# ML estimates for real and hypothetical materials

We ran ML-r2SCAN+rVV10 on a (31-1)-oriented surface of monoclinic AgCuRe<sub>2</sub>O<sub>8</sub> in C2/m, monoclinic and found that its ionization potential (IP) is 6.2 eV.